Surrogate-model predictions

At the ML-r²SCAN+rVV10 level, Pm-3m LaCd(110) on P21/m MoTe2(001) shows a work of interfacial separation of 1.33 J/m^2. According to ML-r²SCAN+rVV10, hexagonal YbSi2(10-11) on a rhombohedral RbDyO2(10-11) substrate (remark: this method failed a lab check: work of separation) has a work of interfacial separation of 0.79 J/m^2. According to ML-r²SCAN+rVV10, hexagonal Hf5Si3(10-10) on a cubic Cu(100) substrate has a work of interfacial separation of 3.72 J/m^2. According to ML-r²SCAN+rVV10, Bi(0001) on WSi2(110) (molybdenum disilicide type) (remark: this method has passed no lab check, and failed one on pairs that react) has a work of separation (WoS) of 1.2 J/m^2. At the ML-r²SCAN+rVV10 level, Pbam Y4C5(100) on I4/mcm Ir3Si(110) shows a work of interfacial separation of 3.2 J/m^2. At the ML-r²SCAN+rVV10 level, hexagonal Pd2Si(11-21) on a hexagonal TaB2(0001) substrate shows a work of interfacial separation of 4.02 J/m^2. According to ML-r²SCAN+rVV10, cubic TiPtGe(100) on a cubic PbSe(100) substrate has a work of interfacial separation of 1.67 J/m^2. According to ML-r²SCAN+rVV10, Ir(001) on NiSi(011) (MnP type) (remark: this method has passed no lab check, and failed one on pairs that react) has a work of separation (WoS) of 4.81 J/m^2. At the ML-r²SCAN+rVV10 level, cubic LiAlSi(100) on an orthorhombic SrSnO3(010) substrate shows a work of interfacial separation of 3.15 J/m^2. At the ML-r²SCAN+rVV10 level, cubic Cu(100) on a hexagonal Na3As(0001) substrate (remark: this method failed a lab check: work of separation) shows a work of interfacial separation of 0.99 J/m^2. At the ML-r²SCAN+rVV10 level, I41/amd YSi2(001) on Pa-3 SrN2O6(100) (remark: this method failed a lab check: work of separation) shows a work of interfacial separation of 2.04 J/m^2. At the ML-r²SCAN+rVV10 level, trigonal Li2CeP2(10-11) on a trigonal La2O2S(01-11) substrate shows a work of interfacial separation of 1.3 J/m^2. According to ML-r²SCAN+rVV10, cubic NiO(100) on a monoclinic Ag2SiS3(001) substrate has a work of interfacial separation of 0.76 J/m^2. According to ML-r²SCAN+rVV10, C2/m Ta2Te3(20-1) on P42/mnm MoO2(100) has a work of interfacial separation of 0.35 J/m^2. According to ML-r²SCAN+rVV10, hexagonal WC(11-20) on an orthorhombic W2C(010) substrate has a work of interfacial separation of 5.69 J/m^2. According to ML-r²SCAN+rVV10, cubic ScPt3(110) on a hexagonal Pt2Si3(0001) substrate has a work of interfacial separation of 4.12 J/m^2.